ML estimates for materials that may not exist (not first-principles results):

R-3m Ca2PI(0001) on R-3m La2S2Se(0001) by ML-r²SCAN+rVV10 with HSE06 band edges => VBM of Ca<sub>2</sub>PI relative to La<sub>2</sub>S<sub>2</sub>Se 0.78 eV